Approximate values: calculated results with some random noise added.

If you need the (0/1-) charge transition level below the CBM for a vacancy of O next to a vacancy of O in theta-Al2O3 (C2/m), approximate HSE06 gives -0.27 eV.
For 1L-α-In2Se3 (octahedral In down) contacted by WSi2(110) (remark: the sheet didn't stay whole), the unrelaxed W_sep at the approximate r2SCAN+rVV10 level of theory is about 0.88 J m⁻².
Modelling the N–vacancy pair moving on the O sublattice in rutile O2Ti (+1 charge state) (remark: The test that the top is a first-order saddle didn't settle) with approximate HSE06, one finds that the E_m (3D) is about 0.75 eV.
For the Sr–vacancy pair moving on the Zr sublattice in monoclinic O2Zr (-6 charge state) (remark: The guest and the vacancy have formal charges of one sign, so they may repel, and be kept together only by the definition), approximate HSE06 gives the maximum E_saddle among steps that move the dopant as 1.66 eV.
In this work, the electron SBH shift for P_Si at the a-Pt0.50Si0.50/Si contact (sample 2, plane 1, site 3, neighbours: 2 Pt, 2 Si) at the approximate HSE06+SOC level is -0.22 eV.
For S on O's site next to Zr on Ga's site in beta-Ga2O3 (C2/m), the binding energy of the complex for neutral defects (energy cost of separating the pair) at the approximate HSE06 level of theory is -0.54 eV.
